crystal  symmetry  system  method  remark  result
interface of β-Ga1.5In0.5O3 with β-Al1.25In0.5Ga0.25O3, coherently strained to (001)-oriented β-AlIn0.25Ga0.75O3  -  -  an ML model of a dielectric-dependent hybrid with spin–orbit coupling  this method failed a lab check  conduction-band offset (β-Al1.25In0.5Ga0.25O3 minus β-In0.5Ga1.5O3) 0.78 eV
La3LuO  Pm-3m  (100) surface  ML-r2SCAN+rVV10  -  surface energy 1.02 J/m²
magnesium azide  P2_1/c, no. 14  V_N center  ML-DD-RSH-CAM  further charges may be stable  trap level Et − Ev (0/-) 5.89 eV
Rb4NaVWO4F8  P21/m  -  ML-r2SCAN+rVV10  -  predicted Eg 3.33 eV
gallium nitride  P6_3mc, no. 186  Cr_Ga center  ML-DFT (r2SCAN)  further charges may be stable  trap level Et − Ev (0/-) 3.11 eV
interface of GaP0.0625As0.9375 with Zn0.6875Hg0.3125S, coherently strained to (110)-oriented MgS  -  -  ML-HSE06 with spin–orbit coupling  this method failed a lab check  valence-band offset (GaAs0.9375P0.0625 minus Hg0.3125Zn0.6875S) 1.12 eV
Ba8Sr4InAu5  P-43m, no. 215  -  ML-DFT (r2SCAN)  -  predicted Eg 0.00 eV
CuAlSiSe4  I-4, no. 82  -  ML-r2SCAN+rVV10  -  directionally averaged lattice thermal conductivity κl at room temperature for a monoisotopic composition (Peierls–Boltzmann equation, r2SCAN) 6.7 W/m-K
film of AgMg(110) on Ti-terminated TiB2(0001)  -  -  ML-r2SCAN+rVV10  this method failed a lab check  ideal work of separation (W_sep) 3.14 J/m²
bismuth indate  P222_1, no. 17  -  ML-DFT (r2SCAN)  -  compression modulus 99 GPa
Be2GaGe2N5  C222_1, no. 20  -  ML-DFT (r2SCAN)  without LO-TO splitting  highest-frequency Γ mode without LO–TO splitting 874 cm⁻¹
Fm-3m LaS(100) on I-42m Zr3GeO8(101)  -  -  ML-r2SCAN+rVV10  this method failed a lab check  separation work 1.67 J/m²
Ti5Si4(001) on top of SrTiO3(110)  -  -  ML-r2SCAN+rVV10 with HSE06 band edges  this method failed a lab check  Ec − EF at the interface 0.12 eV
WBO4  I4_1/amd, no. 141  V_W center  ML-DFT (r2SCAN)  further charges may be stable  trap level Et − Ev (0/-) 1.10 eV
calcium hafnate (10-11) surface  R-3, no. 148  -  ML-DFT (r2SCAN)  -  valence band maximum below the vacuum level 5.68 eV
Cd7SnP16  Pba2, no. 32  Cd_Sn center  ML-r2SCAN with HSE06 band edges  further charges may be stable  trap level Et − Ev (0/-) 0.47 eV
Li2P2S6  C2/m  S vacancy, in the growth that favours it most  ML-r2SCAN+rVV10 with HSE06 band edges  further charges may be stable  defect formation energy at mid-gap 0.79 eV
MgB2 on O-terminated diamond(111)  -  -  ML-r2SCAN with HSE06 band edges  this method failed a lab check  Ec − EF at the interface 3.69 eV
melt-quenched amorphous Y–Al–Si–Ta–O (16.9 at.% Y, 11.3 at.% Al, 6.4 at.% Si, 3 at.% Ta and 62.5 at.% O)  -  -  ML-hybrid DFT (HSE06)  a learned potential made the glass  predicted band gap (tail states included) 5.36 eV
film of Ca(111) on Ta2Si(112)  -  -  ML-r2SCAN+rVV10  this method failed a lab check  ideal work of separation (W_sep) 2.19 J/m²
iron  Fm-3m, no. 225  dilute Cu impurity  ML-DFT (r2SCAN)  -  heat of solution with respect to the pure elemental solute 0.61 eV
MgTi4O8  P1, no. 1  -  ML-hybrid DFT (HSE06)  -  predicted Eg 1.38 eV
Li3IrPd4Cd4In4  P4/mmm, no. 123  -  ML-r2SCAN+rVV10  -  compression modulus 107 GPa
In0.25Al0.75P/In0.5Al0.125Ga0.375As0.25P0.75 on GaAs(001)  -  -  ML-HSE06 with spin–orbit coupling  this method failed a lab check  conduction-band offset (In0.5Al0.125Ga0.375As0.25P0.75 minus In0.25Al0.75P) 0.17 eV
GaAs(110)/Mg2Si(110)  -  -  ML-r2SCAN+rVV10  this method failed a lab check  separation work 1.30 J/m²
Sc7GaO12  C2/c, no. 15  -  ML-DFT (r2SCAN)  -  mean linear CTE at room temperature 6.7 ppm/K
Mg3USc2P6  C2/m  -  ML-DFT (r2SCAN)  -  effective mass of electrons 6.9 m_0
amorphous Ta67Hf20Sc13 oxide  -  -  ML-DFT (r2SCAN)  a learned potential made the glass  dielectric constant κ (static) 18.6
Ta3Co3GaSiAs  C222, no. 21  Cr_Si center  ML-r2SCAN+rVV10 with HSE06 band edges  further charges may be stable  trap level Et − Ev (+/0) 0.49 eV
Sr2In2Sn2Pd5  C2, no. 5  -  ML-DFT (r2SCAN)  -  intraband plasma frequency 3.83 eV
melt-quenched amorphous Zr–Ti–B–Si–O (13.5 at.% Zr, 7.9 at.% Ti, 7.3 at.% B, 5.9 at.% Si and 65.5 at.% O)  -  -  ML-DFT (r2SCAN)  a learned potential made the glass  dielectric constant κ (static) 14.4
single-layer α-In2Se3 (tetrahedral In down)/Pb(100)  -  -  ML-r2SCAN+rVV10  -  unrelaxed work of separation W_sep 0.28 J/m²